Estimates, from a fitted model

Columns: ML-estimated bandgap [eV]; ML-estimated volume per atom V₀ [Å³/atom]; ML-estimated T_m [kelvin]; ML-estimated thermal conductivity [W m⁻¹ K⁻¹]
RhBiSe = 0.34 20.7 1427 3.77
Cs1.97K0.03Hg6S7 = 1.60 27.6 950 0.53
CoH24N8Cl2 = 4.06 8.91 472 2.23
Tl2PbSb2S6 = 1.43 26.5 769 0.52
P2/c InAgMo2O8 = 2.56 12.65 1136 1.83
Zr0.4Ge0.6O2 = 5.31 10.44 1825 8.5
In0.9Ga0.1S = 1.94 24.1 1055 2.17
Te3As2I12 = 1.57 40.7 458 0.473
CoSbS0.4Se0.6 = 0.39 17.70 1273 4.96
Cmc2_1 Al0.85Ga0.15SBO2 = 4.98 15.75 1192 4.59
In0.1Al1.9GeTe3 = 1.31 30.0 1045 1.38
Cs2Zn0.5Hg0.5Se2 = 2.81 37.7 966 0.436
Ca2SiSe3.88S0.12 = 2.74 26.6 1384 1.22
BaSr1.2Ca0.8Sb2 = 1.40 39.2 1488 1.27
ZnTa2Ba3Se9 = 1.25 27.3 1461 0.53
Cs2Cd3I8 = 3.29 43.5 674 0.327